Machine-learning estimates, not calculations

Task: estimate the surrogate r2SCAN result for W migration by the interstitial mechanism in HfO2 (space group Pca21) (polar orthorhombic, charge +3).
Answer: migration enthalpy 2.97 eV